ML-PBEsol predicts that C2 Sc1 Ti1 (P63/mmc, no. 194) has a ρ(300 K) of 22 μΩ-cm. ML-r2SCAN predicts that MgIn4NiAg2Pt2 (P-3m1) has a ρ(300 K) of 9 μΩ-cm.